Predictions of a model fitted to DFT for possibly hypothetical materials (not calculations).

At the ML-r2SCAN level, ZnIr$_{2}$RuGa$_{2}$Y$_{3}$ (space group Amm2) shows a reflectance (650 nm) of 56.6 %.
At the ML-r2SCAN level, Ta$_{2}$HfMgN$_{4}$ (space group P2/m) shows a reflectance (650 nm) of 72.9 %.
At the ML-r2SCAN level, Co$_{3}$Cu$_{3}$Te$_{8}$ (space group R$\bar{3}$m) shows a reflectance (650 nm) of 49.3 %.
According to ML-r2SCAN, Pt$_{2}$Zn$_{11}$Sc$_{2}$Zr$_{2}$Hf$_{2}$ (space group P$\bar{3}$m1) has a reflectance (650 nm) of 55.2 %.